formula; space group; case; functional; remark; formation energy in the +1 charge state with the Fermi level at the valence band maximum [eV]
rhombohedral Zn4SeO3; #160; F_O defect, in the growth limit that most favours this defect; ML-r2SCAN with HSE06 band edges; further charges may be stable; -0.91
cubic gallium arsenide; #216; Si_Ga defect, in the growth limit that most favours this defect; ML-r2SCAN with HSE06 band edges; further charges may be stable; -0.32
LiGaTe2; I-42d; Te on Ga's site, in the growth that favours it most; ML-r2SCAN+rVV10 with HSE06 band edges; further charges may be stable; 0.79
triclinic ordered Mg0.5Hg0.5Te; #2; Al_Mg defect, in the growth limit that most favours this defect; ML-r2SCAN+rVV10 with HSE06 band edges; further charges may be stable; -0.62